Approximate values from a learned model for real and hypothetical materials (not first-principles results).

Compound	Symmetry	Functional	me* along c [m0]
VBa30CuO32	Pmmm	ML-r²SCAN+U	2.36